| Formula | Symmetry | System | Method | Lattice thermal conductivity [W/(m K)] |
|---|---|---|---|---|
| ordered AgInTe₁.₅S₀.₅ | C2 | 300 K | ML-r2SCAN+rVV10 | 0.82 |